Calculated results with some random noise added

formula; space group; case; functional; remark; result
4H-SiC; P63mc; B on C's site; approximate HSE06; -; acceptor ionization energy (−/0) 0.39 eV
ordered Hf₀.₅Zr₀.₅O₂; Pc; N–Sc defect pair (NO–ScHf), atomically ordered alloy; approximate HSE06; -; trap depth Ec − Et (2+/3+) 4.36 eV
alpha-Al₂O₃; R-3c; N–Zr defect pair (NO–ZrAl); approximate HSE06; -; trap level Et − Ev (0/+) 2.02 eV
o-HfO₂; Pca2₁; Si–Ta defect pair (SiHf–TaHf); approximate HSE06; -; pair binding energy for Si_Hf²⁻ + Ta_Hf⁰ → (Si_Hf-Ta_Hf)²⁻ (positive means attraction) -0.06 eV
rhombohedral perovskite LaAlO₃; -; Hf–vacancy defect pair (HfAl–VO); approximate HSE06; -; pair binding energy for neutral pair from neutral constituents (positive means attraction) 0.01 eV
monoclinic ZrO₂; -; Y substituting for Zr (YZr); approximate HSE06; -; acceptor ionization energy (−/0) 0.61 eV
BN; F-43m; Hf migration by the vacancy mechanism, zinc-blende, on B's site, paired with a vacancy of B, charge -2; approximate HSE06; -; energy barrier for three-dimensional migration 5.12 eV
alpha-quartz SiO2; P3221; S on O's site next to a vacancy of Si; approximate HSE06; the host may rearrange around v_Si(-2); pair binding energy for S_O⁰ + V_Si²⁻ → (S_O-V_Si)²⁻ (positive means attraction) 4.45 eV